ML estimates for known or invented materials (not simulated directly).

[ML-r2SCAN] Bi3Li2NaS6 in C2/m, temperature: 300: mean lattice thermal conductivity with one isotope of each element at 300 K by the Boltzmann equation in r2SCAN = 1.1 W/(m K)